Estimates, from a fitted model

ML-estimated refraction index
ordered Mg0.75Cd0.25S: 2.1
Rb2PrH4BrO4: 1.6
Ba3Ta2Zn0.92Cd0.08O9: 2.1
K2Sr2S3O12 (#198): 1.6
BaSn(BO3)2: 1.8
BaAl2P4O14: 1.6
AlAgSe2O8: 1.7
TmMnBrO3: 2.1